Task: estimate the ML-r2SCAN+rVV10 result for I4/mmm Cs2HgO2(001) on P-3m1 Pd3P2S8(0001) (remark: this method failed a lab check).
Answer: work of separation 0.19 J/m^2

Q: What does ML-r2SCAN+rVV10 give for Ti₂GaC (0001) (P6₃/mmc)/InP (110) (F4̄3m) (remark: this method failed a lab check)?
A: The work of separation is 3.17 J/m^2.

Q: What does ML-r2SCAN+rVV10 give for Ti₂AlC (0001) (P6₃/mmc)/AlAsO₄ (0001) (P3₁21) (remark: this method failed a lab check)?
A: The work of separation is 4.39 J/m^2.

Q: What does ML-r2SCAN+rVV10 give for Nb₃Si₂ (100) (P4/mbm)/NaH (100) (Fm3̄m) (remark: this method failed a lab check)?
A: The work of separation is 1.17 J/m^2.

Task: estimate the ML-r2SCAN+rVV10 result for NdTe (100) (Fm3̄m)/NaMgAs (001) (P4/nmm) (remark: this method failed a lab check).
Answer: work of separation 0.45 J/m^2

Q: What does ML-r2SCAN+rVV10 give for SnO₂ (100) (P4₂/mnm)/KMnF₃ (110) (Pm3̄m) (remark: this method failed a lab check)?
A: The work of separation is 1.68 J/m^2.

Task: estimate the ML-r2SCAN+rVV10 result for RbO (013) (Immm)/TaRuSb (110) (F4̄3m) (remark: this method failed a lab check).
Answer: work of separation 0.59 J/m^2

Task: estimate the ML-r2SCAN+rVV10 result for LiF (100) (Fm3̄m)/AlN (112̄0) (P6₃mc), fit 4 (remark: this method failed a lab check).
Answer: work of separation 1.20 J/m^2

Task: estimate the ML-r2SCAN+rVV10 result for Pa-3 PtP2(100) on F-43m ZnTe(100) (remark: this method failed a lab check).
Answer: work of separation 1.04 J/m^2

Q: What does ML-r2SCAN+rVV10 give for CdTe (111)B (F4̄3m)/SrMg₂N₂ (0001) (P3̄m1) (remark: this method failed a lab check)?
A: The work of separation is 0.85 J/m^2.

Task: estimate the ML-r2SCAN+rVV10 result for C2/m Nb6C5(021) on R-3c GaF3(0001) (remark: this method failed a lab check).
Answer: work of separation 2.10 J/m^2

Task: estimate the ML-r2SCAN+rVV10 result for SrCaSi (001) (Pnma)/CuBSe₂ (101) (I4̄2d) (remark: this method failed a lab check).
Answer: work of separation 1.50 J/m^2

Task: estimate the ML-r2SCAN+rVV10 result for GeSb₂Te₄ (0001) (R3̄m)/AlGaAs₂ (001) (P4̄m2) [zincblende (100)] (remark: this method failed a lab check).
Answer: work of separation 0.38 J/m^2

Q: What does ML-r2SCAN+rVV10 give for FePd (100) (P4/mmm)/TiN (100) (Fm3̄m) (remark: this method failed a lab check)?
A: The work of separation is 2.34 J/m^2.

Task: estimate the ML-r2SCAN+rVV10 result for Sb₂S₃ (100) (Pnma)/NbC (100) (Fm3̄m) (remark: this method failed a lab check).
Answer: work of separation 0.61 J/m^2

Q: What does ML-r2SCAN+rVV10 give for MoC (112̄0) (P6̄m2)/TaN (100) (Fm3̄m) (remark: this method failed a lab check)?
A: The work of separation is 4.07 J/m^2.